Compound & Space group & Functional & Imaginary part of the interband dielectric function at 5 eV \\
\hline
Au2Ga2Si & P4/mbm & ML-DFT (r2SCAN) & 4.39 \\
Tm11S14 & P-1 & ML-DFT (r2SCAN) & 5.31 \\
LaSc4Zn5 & P4/mmm & ML-DFT (r2SCAN) & 6.56 \\
BaMg2In4Ga & R-3m & ML-DFT (r2SCAN) & 2.15 \\
La2SnTe4 & I4/mmm & ML-r2SCAN+rVV10 & 8.7 \\
Sc2AuSb2 & Pnnm & ML-r2SCAN+rVV10 & 8.32 \\
Y2Cu2Ir & C2/m & ML-DFT (r2SCAN) & 6.45 \\
Sc3Pd2Hf3 & P-62m & ML-DFT (r2SCAN) & 7.90 \\
Ca3Ge4Si2 & C2/m & ML-DFT (r2SCAN) & 8.5 \\
Y3Ga4Au4 & R3m & ML-DFT (r2SCAN) & 7.61 \\
BaPd2Cu & P63/mmc & ML-DFT (r2SCAN) & 4.40 \\
Ti3Mn6BeCo6 & R-3c & ML-DFT (r2SCAN) & 8.19 \\